Estimates for ideal, clean interfaces

We ran estimated r²SCAN+rVV10 on SnO₂ (100)/SiS₂ (010) and found that its work of separation is 0.22 J m⁻². We ran estimated r²SCAN+rVV10 on I4/mmm NbGa3(101) on Im-3m Ir3Ge7(110) and found that its work of separation is 2.66 J m⁻². When Ta₂C (0001)/CdGeAs₂ (110) is calculated with estimated r²SCAN+rVV10 (remark: this method failed a lab check: work of separation), the work of separation is 3.14 J m⁻². When Sc₄C₃ (100)/polar orthorhombic ZrO₂ (100) is calculated with estimated r²SCAN+rVV10, the work of separation is 2.37 J m⁻². We ran estimated r²SCAN+rVV10 on Cr₃Si (110)/cubic ZnS (110) (remark: this method failed a lab check: work of separation) and found that its work of separation is 2.56 J m⁻². We ran estimated r²SCAN+rVV10 on Im-3m Cr(100) on P4/nmm PrOCl(001) (remark: this method failed a lab check: work of separation) and found that its work of separation is 0.53 J m⁻². We ran estimated r²SCAN+rVV10 on hexagonal C (0001)/CaGeN₂ (110) (remark: this method failed a lab check: work of separation) and found that its work of separation is 0.38 J m⁻². We ran estimated r²SCAN+rVV10 on P6/mmm BaAg5(11-21) on Pnma MoGe2(101) and found that its work of separation is 1.93 J m⁻². When C2/c Y2SiO5(11-1) on C2/m GaTe(20-1) is calculated with estimated r²SCAN+rVV10, the work of separation is 0.38 J m⁻². We ran estimated r²SCAN+rVV10 on Pt₆Si₅ (001)/BaMg₂Bi₂ (101̄1) (remark: this method failed a lab check: work of separation) and found that its work of separation is 1.43 J m⁻². We ran estimated r²SCAN+rVV10 on CuAl₂ (101)/V₂B₃ (010) and found that its work of separation is 3.93 J m⁻². We ran estimated r²SCAN+rVV10 on RbLaS₂ (101̄4)/CdZnTe₂ (100) [zincblende (110)] and found that its work of separation is 0.45 J m⁻².